Machine-learning estimates, not calculations

HfO₂ (hafnium(IV) oxide) (P2₁/c, no. 14), migration of the bismuth interstitial, monoclinic, +5 charge state / surrogate r²SCAN / migration barrier: 2.44 eV
diamond cubic Si (Fd-3m), N on Si's site next to interstitial Mn / estimated HSE06 (remark: shallow levels aren't counted) / transition level above valence band (+1/0): 0.54 eV
hexagonal boron nitride, C incorporated on the B sublattice adjacent to Cu incorporated on the B sublattice / ML-HSE06 / binding energy (positive if they attract) (C_B(+1) + Cu_B(-2) → C_B–Cu_B(-1)): 2.56 eV
BAs (F-43m), Pt migration by the interstitial mechanism, zinc-blende, charge +2 / ML-predicted r²SCAN / migration barrier: 1.78 eV
bixbyite In2O3 (Ia-3), interstitial Cu next to interstitial H / ML-predicted HSE06 / binding energy (positive if they attract) (Fermi level at mid-gap): -0.29 eV
monoclinic gallium sesquioxide, substitutional nitrogen impurity at the oxygen site neighboring the oxygen self-interstitial (N_O–Oᵢ) / estimated HSE06 / binding energy (positive if they attract) (Fermi level at the conduction band's bottom): -0.59 eV
Sc₂O₃ (scandium sesquioxide) (Ia3̄, no. 206), V_O-mediated Se_O diffusion, bixbyite, neutral / estimated r²SCAN / migration barrier: 3.03 eV
diamond (carbon), substitutional beryllium impurity neighboring sodium at an interstitial site (Be_C–Naᵢ) / ML-HSE06 (remark: shallow levels aren't counted) / transition level above valence band (+1/0): 0.56 eV
rhombohedral LaAlO3 (R-3c), Nb on Al's site next to W on La's site / ML-HSE06 / binding energy (positive if they attract) (Nb_Al(+1) + W_La(+1) → Nb_Al–W_La(+2)): 0.4 eV
monoclinic ZrO2 (P21/c), C on Zr's site next to S on O's site / ML-HSE06 (remark: shallow levels aren't counted) / transition level above valence band (-2/-4): 4.81 eV
theta-aluminum(III) oxide (C2/m, no. 12), substitutional scandium impurity at the aluminum site neighboring a substitutional tellurium impurity at the oxygen site (Sc_Al–Te_O) / estimated HSE06 / binding energy (positive if they attract) (Sc_Al(0) + Te_O(0) → Sc_Al–Te_O(0)): 0.23 eV
zinc-blende GaAs (F-43m), Al on Ga's site next to Na on Ga's site / ML-estimated HSE06 / binding energy (positive if they attract) (between neutral defects): 0.09 eV